Machine-learning estimates, not calculations

[ML-HSE06] monoclinic HfO2 (P21/c), B on Hf's site next to N on O's site (remark: shallow levels aren't counted): (2+/2-) CTL above the VBM = 2.49 eV